hexagonal WC(10-10)/tetragonal Bi2O2Se(112) interface; ML-r2SCAN+rVV10 with HSE06 band edges (remark: this method failed a lab check); electron barrier: -0.01 eV
AgNi4V3F16 [P2_1/c, No. 14]; ML-r2SCAN+U (remark: without LO-TO splitting); top optical phonon: 582 cm⁻¹